Estimated by a model fitted to DFT

With ML-r2SCAN+rVV10, we obtain for a Zr<sub>3</sub>Al<sub>3</sub>C<sub>5</sub> (0001)/trigonal La<sub>2</sub>O<sub>3</sub> (0001) junction (remark: this method failed a lab check: work of separation) a work of separation of 1.58 J/m².
With ML-r2SCAN+rVV10, we obtain for a LaGa<sub>2</sub> (0001)/Tl (0001) junction a work of separation of 1.75 J/m².
Calculations on a Na (100)/TiIr<sub>3</sub> (100) junction with ML-r2SCAN+rVV10 yield a work of separation of 1.87 J/m².
Calculations on a TbZn (110)/Cr<sub>3</sub>C (010) junction with ML-r2SCAN+rVV10 yield a work of separation of 3.83 J/m².
Calculations on I4/mcm TiSb2(112) on C2/c CaGa4O7(100) with ML-r2SCAN+rVV10 (remark: this method failed a lab check: work of separation) yield a work of separation of 1.61 J/m².
With ML-r2SCAN+rVV10, we obtain for Ba(110) on BaWO4(101) (scheelite structure) (remark: this method failed a lab check: a work of adhesion's change between two substrates) a work of separation of 0.67 J/m².
With ML-r2SCAN+rVV10, we obtain for Pm-3m PrHg(111) on P6222 NbSi2(0001) a work of separation of 2.33 J/m².
Calculations on a Lu (0001)/β-W (100) junction with ML-r2SCAN+rVV10 yield a work of separation of 4.26 J/m².
Calculations on an Al<sub>5</sub>C<sub>3</sub>N (0001)/CaBr<sub>2</sub> (010) junction with ML-r2SCAN+rVV10 yield a work of separation of 0.23 J/m².
Calculations on I4/mcm Ta2Ni(110) on Pnma BaBr2(001) with ML-r2SCAN+rVV10 (remark: this method failed a lab check: work of separation) yield a work of separation of 1.24 J/m².
With ML-r2SCAN+rVV10, we obtain for a Ni<sub>3</sub>Sn<sub>4</sub> (100)/NaYS<sub>2</sub> (10-14) junction (remark: this method failed a lab check: work of separation) a work of separation of 1.39 J/m².
With ML-r2SCAN+rVV10, we obtain for a PtP<sub>2</sub> (100)/SrHCl (001) junction a work of separation of 0.58 J/m².